A fitted model's guesses (not simulated directly)

ML-r2SCAN with HSE06 band edges run on CaAg in contact with H-terminated diamond (110) (remark: this method failed a lab check) finished: ΦBp = 1.19 eV
ML-r2SCAN with HSE06 band edges run on YGe in contact with CdTe (001) (remark: this method failed a lab check) finished: ΦBp = 1.16 eV
ML-r2SCAN with HSE06 band edges run on TaIr3 in contact with α-Ga2O3 (0001) (remark: this method failed a lab check) finished: ΦBp = 3.84 eV
ML-r2SCAN with HSE06 band edges run on Er5Si3 in contact with Si (100), with Ga segregated at the interface (remark: this method failed a lab check; 4f levels left out) finished: ΦBp = 0.89 eV